At the ML-r2SCAN meta-GGA level, Cl dissolved in Mo at 800 K shows a ΔG$_{seg}$ at grain boundaries of -2.21 eV. At the ML-r2SCAN meta-GGA level, Dy$_{2}$O$_{4}$Si$_{7}$ in P-1 (calculated at 300 K) shows a lattice thermal conductivity without isotope scattering of 8.1 W/m-K. At the ML-HSE06 + spin-orbit coupling level, the AlAsSb (Sb content 6.25%)–In$_{0.0625}$Al$_{0.9375}$P$_{0.5625}$Sb$_{0.4375}$ heterointerface, coherently strained to (110)-oriented GaAs (remark: this method failed a lab check) shows a conduction-band edge of In$_{0.0625}$Al$_{0.9375}$P$_{0.5625}$Sb$_{0.4375}$ above that of AlAs$_{0.9375}$Sb$_{0.0625}$ of -0.16 eV. According to ML-r2SCAN meta-GGA, amorphous Hf40Ti39La14Si7 oxide (remark: a learned potential made the glass) has an ε$_{s}$ of 21.3. According to ML-r2SCAN meta-GGA, Ag$_{6}$Mo$_{10}$O$_{33}$ in P-1 has an effective mass (holes) of 6.6 m_e. At the ML-r2SCAN meta-GGA level, Zr2MnTe2CO2 in P-3m1, trigonal shows a K$_{0}$ of 70 GPa. According to ML-r2SCAN meta-GGA, the (11-1) Cu$_{4}$Si surface in C2/c has a surface formation energy of 1.46 J m-2. At the ML-r2SCAN+U level, Cr$_{2}$NbO$_{24}$P$_{6}$V$_{3}$ in P1 (calculated at 300 K) shows a lattice thermal conductivity without isotope scattering of 2.59 W/m-K. At the ML-r2SCAN meta-GGA level, BaO$_{12}$Re$_{2}$Sr$_{4}$ in R-3m shows an effective mass (holes) of 3.8 m_e. According to ML-r2SCAN+rVV10 with HSE06 band edges, K(110) on top of LiGaO$_{2}$(010) has an n-type Schottky barrier height of 0.64 eV. At the ML-r2SCAN meta-GGA level, ClCs$_{3}$O$_{3}$ in P1 shows an ε$_{∞}$ of 2.68. According to ML-r2SCAN+rVV10, As$_{4}$C$_{16}$Ti$_{19}$ in P-3m1 has a K$_{0}$ of 216 GPa. At the ML-r2SCAN meta-GGA level, NbO$_{20}$P$_{4}$Ta$_{3}$ in P4 shows an estimated band gap E$_{g}$ of 3.46 eV. At the ML-r2SCAN with HSE06 band edges level, Cd$_{i}$ in FeGa$_{3}$ in P4$_{2}$/mnm (under the most favorable growth conditions for the defect) (remark: further charges may be stable) shows a formation energy (E$_{F}$ = E$_{g}$/2) of 2.65 eV. According to ML-r2SCAN meta-GGA, Mo$_{2}$Re$_{6}$UZr$_{3}$ in Cm has an estimated band gap E$_{g}$ of 0.00 eV. At the ML-r2SCAN with HSE06's shift level, a-Hf–Si–Zr–O–N (16.2 at.% Hf, 15.8 at.% Si, 4 at.% Zr, 48 at.% O and 16 at.% N) (remark: a learned potential made the glass; this method failed a lab check) shows an estimated E$_{g}$ (Tauc) of 4.14 eV.